Estimates, from a fitted model

Columns: ML-estimated enthalpy of formation [eV/atom]; ML-estimated coefficient of thermal conductivity [W m⁻¹ K⁻¹]; ML-estimated coefficient of linear thermal expansion [10⁻⁶/K]; ML-estimated average volume per atom [Å³/atom]; ML-estimated bulk modulus [GPa]
PPt3 is -0.37 11 10 14.7 227
Sn2Sb2Te5 is -0.24 0.54 19 32 34.7
Nb0.05Ta4.95P3 (niobium tantalum phosphide) is -0.79 9 7.9 15.6 231
tetragonal Ni2Ge (nickel germanide) (#139) is -0.30 24 15 11.6 179
Dy2Co6Zn3Ge2O19 is -1.9 3.1 9 10.0 197
LuPt5 (F-43m) is -0.56 25 7.8 17.2 213
cubic Li-Mg compound Li0.1Mg0.9 (#229) is -0.03 80 28 23 33.0
Te6GeCu8 is -0.14 1.1 15 22 57
Sm-Mg-Co compound SmMg4Co is -0.12 10 17 22 53
SnSbTe3 is -0.19 0.51 17 32 34.8
Ni9S8 (nickel sulfide) is -0.49 16 14 13.9 113
KSrN is -0.34 2.5 21 24 40.8
Sr5S4O13 is -2.5 1.7 20 14.4 58
RbAlH4 is -0.29 2.6 32 17.6 10.1
Pt0.873Fe0.097S2 (platinum iron sulfide) is -0.38 27 10 18.4 52
ZrGe3 (zirconium germanide) is -0.53 25 12 18.0 109
FeSeO3 is -1.2 3.1 13 12.9 66
BiS0.07Se0.93I is -0.36 0.61 22 32 23.0
NaLaBr4 (sodium lanthanum bromide) is -2.2 0.8 26 31 23.2
Cd2Sb2S7 is -0.38 1.0 13 24 30.5
CsSm3F10 (cesium samarium fluoride) is -4.2 1.7 19 15.6 65
Ho2.2CoCd2.8 is -0.32 20 15 22 74
Zn12CoS10Cl6 is -1.1 1.9 13 21 46.9
AgHF2 is -1.4 1.1 23 12.5 34.9